Calculated results with some random noise added

approximate hybrid DFT (HSE06) gives an Y dopant on a Zr site complexed with a Sr dopant on a Zr site in baddeleyite (zirconia) (remark: the host may rearrange around Sr_Zr–Y_Zr(0); the host may rearrange around Sr_Zr–Y_Zr(-1)) an acceptor level (-/0) above Ev of 0.96 eV.